ML-r2SCAN meta-GGA predicts that Cs2LiAlF6 [Fm-3m] has a predicted band gap of 7.70 eV.